These calculated values have been blurred a little, so none is exact

When B at a site normally held by Si adjacent to an interstitial F atom in silicon is calculated with approximate HSE06, the binding energy (positive if they attract) (Fermi level at mid-gap) is 0.5 eV.
When Al occupying one Hf site and F at a site normally held by O side by side in monoclinic HfO2 in P21/c is calculated with approximate HSE06, the binding energy for E_F pinned at the conduction band's bottom is 0.28 eV.
When a single Mn atom replacing Ga next to one H atom in an interstitial position in wurtzite GaN is calculated with approximate HSE06, the binding energy (attraction positive) for Mn_Ga(-1) + H_i(+1) → Mn_Ga–H_i(0) is 1.34 eV.
We ran approximate HSE06 on Zn replacing a Ga atom paired with Zn replacing a Ga atom in zinc-blende GaAs and found that its binding energy (positive if they attract) (Fermi level at the valence band's top) is 0.02 eV.
We ran approximate HSE06 on Hf on the La site paired with a Hf_La substitution in hexagonal La2O3 in P-3m1 and found that its binding energy (positive if they attract) (Hf_La(-1) + Hf_La(+1) → Hf_La–Hf_La(0)) is 0.67 eV.
We ran approximate HSE06 on B substituting for Si in the first coordination shell of Sc occupying one Si site in 4H-SiC and found that its charge-conserving binding energy for B_Si(-1) + Sc_Si(0) → B_Si–Sc_Si(-1) is 0.61 eV.
We ran approximate HSE06 on the Al_Si-Al_Si pair in α-quartz SiO2 and found that its binding energy, neutral complex from neutral partners is 0.08 eV.
We ran approximate HSE06 on the Hf_Al-V_Al pair in wurtzite AlN (remark: v_Al can rearrange into a lower defect) and found that its energy lowering upon pairing, Hf_Al(+1) + v_Al(+1) → Hf_Al–v_Al(+2) is -0.77 eV.
When substitutional N on the O sublattice next to a vacancy on the O site in crystalline InGaZnO4, with Ga and Zn ordered in rows is calculated with approximate HSE06, the association energy for N_O(-1) + v_O(0) → N_O–v_O(-1) is 0.09 eV.
We ran approximate HSE06 on substitutional Mg on the Sc site in the first coordination shell of Si substituting for Sc in bixbyite Sc2O3 (remark: the host may rearrange around Mg_Sc(+1)) and found that its reaction energy gain for Mg_Sc(+1) + Si_Sc(+1) → Mg_Sc–Si_Sc(+2) is 1.02 eV.
When a single Al atom replacing Si next to the V_N defect in sinoite (Si2N2O) is calculated with approximate HSE06 (remark: Al_Si–v_N can rearrange into a lower defect; v_N(0) can rearrange into a lower defect; v_N can rearrange into a lower defect), the binding energy (positive if they attract) (between neutral defects) is 4.22 eV.
When the V_Ga defect with Mg on the Ga sublattice as its nearest neighbour in zinc-blende GaP is calculated with approximate HSE06 (remark: Mg_Ga–v_Ga can rearrange into a lower defect; v_Ga can rearrange into a lower defect), the binding energy associated with Mg_Ga(-1) + v_Ga(-2) → Mg_Ga–v_Ga(-3) is -0.44 eV.
When a vacancy left by a missing O atom and Cl occupying one O site on neighbouring sites in α-Al2O3 in R-3c is calculated with approximate HSE06, the neutral binding energy is 1.95 eV.
We ran approximate HSE06 on the Al_Si-Hf_Si pair in β-Si3N4 in P63/m and found that its binding energy associated with Al_Si(-1) + Hf_Si(0) → Al_Si–Hf_Si(-1) is -0.46 eV.
We ran approximate HSE06 on F at an interstitial site and Si substituting for In on neighbouring sites in bixbyite In2O3 (remark: the host may rearrange around Si_In–F_i(+1); Si_In–F_i can rearrange into a lower defect; F_i can rearrange into a lower defect) and found that its binding energy (positive if they attract) (Si_In(+1) + F_i(0) → Si_In–F_i(+1)) is 0.96 eV.